{"formula": "La2MgGa", "sg": "Cmcm", "xc": "ML-r²SCAN", "ρλ product along the best axis [×10⁻¹⁶ Ω m²]": 22.0}
{"formula": "Hf7Sc7V2P12Se7", "sg": "P63/mmc", "xc": "ML-r²SCAN", "ρλ product along the best axis [×10⁻¹⁶ Ω m²]": 28.7}
{"formula": "Ba4AsP", "sg": "P3m1", "xc": "ML-r2SCAN+rVV10", "ρλ product along the best axis [×10⁻¹⁶ Ω m²]": 78}
{"formula": "Ta3NbCr2B6", "sg": "P-1", "xc": "ML-r²SCAN", "ρλ product along the best axis [×10⁻¹⁶ Ω m²]": 17.7}
{"formula": "Sc2AgAu3Al4", "sg": "P-4m2", "xc": "ML-r²SCAN", "ρλ product along the best axis [×10⁻¹⁶ Ω m²]": 11.3}
{"formula": "Hf6Ti9In8AsPd6", "sg": "Cmmm", "xc": "ML-r²SCAN", "ρλ product along the best axis [×10⁻¹⁶ Ω m²]": 19.9}
{"formula": "Fe2Be8As", "sg": "P3m1", "xc": "ML-r²SCAN", "ρλ product along the best axis [×10⁻¹⁶ Ω m²]": 26.3}
{"formula": "Y6IrZn5", "sg": "Cmmm", "xc": "ML-r²SCAN", "ρλ product along the best axis [×10⁻¹⁶ Ω m²]": 16.0}
{"formula": "NiCo9Al2", "sg": "P4/mmm", "xc": "ML-r²SCAN", "ρλ product along the best axis [×10⁻¹⁶ Ω m²]": 9.4}
{"formula": "SrCuZn4", "sg": "Cmcm", "xc": "ML-r²SCAN", "ρλ product along the best axis [×10⁻¹⁶ Ω m²]": 11.0}
{"formula": "Ba2NiCu3Si2", "sg": "P3m1", "xc": "ML-r²SCAN", "ρλ product along the best axis [×10⁻¹⁶ Ω m²]": 12.5}
{"formula": "CoPdZn", "sg": "P4/nmm", "xc": "ML-r²SCAN", "ρλ product along the best axis [×10⁻¹⁶ Ω m²]": 9.5}